Machine-learned estimates follow: all values approximate what the named method would give, and none is a calculation or measurement. Some random noise has been added.

For a chromium–nitrogen defect pair (Cr_i–N_i) in Si, we find the ML-predicted HSE06 association energy (neutral defects, energy released on pairing) to be 1.7 eV.
For the complex formed when the Mn interstitial joins the As4V complex in diamond cubic Si (Fd3̄m) (remark: all defects neutral), the ML-predicted HSE06 interstitial trapping energy is about 1.7 eV.
Within ML-predicted HSE06, the association energy for neutral pair from neutral constituents (energy released on pairing) for interstitial Fe next to interstitial Nb in diamond-cubic Ge (Fd-3m) comes to about 2.05 eV.
With exchange and correlation described by ML-predicted HSE06, the Eb for neutral pair from neutral constituents (positive means attraction) for a nearest-neighbor Sc_Ge–Cd_Si pair in zinc-blende SiGe (compositionally ordered alloy) is 1.4 eV.
